Calculated results with some random noise added

Crystal & Symmetry & System & Theory & Result \\
\hline
Al₂O₃ & No. 167 & Ca hopping between interstitial positions, corundum, +2 charge state & approximate DFT (r2SCAN) & E_mig for 3D diffusion 3.34 eV \\
BeO & No. 186 & Br hopping between interstitial positions, wurtzite, +1 charge state & approximate DFT (r2SCAN) & barrier to migration along the (0 0 1) plane 1.99 eV \\